Output of a DFT surrogate (not calculations).

We ran ML-r²SCAN on B6 Ga1 Sc7 Si3 [C2/m, #12] and found that its modulus of elasticity in shear is 99 GPa. When amorphous Al62Zr28Ti10 oxide is calculated with ML-r²SCAN (remark: a learned potential made the glass), the dielectric constant κ (static) is 14.2. We ran ML-r2SCAN+U on CaMnFeO₄ (calcium manganese iron oxide) [P6̄, #174] (at 300 K) and found that its isotope-pure lattice thermal conductivity (LTC) is 6.8 W/mK. We ran ML-r2SCAN+rVV10 on amorphous Ag₂₃Zr₂₃Te₅₄ (remark: a learned potential made the glass) and found that its density ρ is 6.56 g/cm3. When the Ir–Rh antisite pair in Rh₅IrAs₃ (rhodium iridium arsenide) [I4̄m2, #119] (charge: 0) is calculated with ML-r²SCAN, the defect formation energy E_form of a closely spaced antisite pair is 0.14 eV. We ran ML-r²SCAN on the (201) facet of Ba₂Fe₅Ge₄ (barium iron germanide) [C2/m, #12] and found that its E_vac − E_F is 3.13 eV. When the (010) facet of Al1 I1 Te1 [Pnma, #62] is calculated with ML-r2SCAN+D4, the ionization potential is 6.12 eV. When the Cd (101̄0)–MoSi₂N₄ monolayer interface is calculated with ML-r2SCAN+rVV10, the unrelaxed W_sep is 0.32 J m-2. When Zr₅Si₃ in contact with AlAs (110) is calculated with ML-r²SCAN, the interface energy is 0.71 J m-2. We ran ML-r2SCAN+rVV10 on the (010) facet of S1 Se1 Sn1 [Ima2, #46] and found that its ionization potential is 6.43 eV. When amorphous Fe₇₄Si₂₆ is calculated with ML-r²SCAN (remark: a learned potential made the glass), the E_form is -0.09 eV atom⁻¹. When Sc₃CoO (scandium cobalt oxide) [Cm, #8] is calculated with ML-r²SCAN, the K_0 is 99 GPa.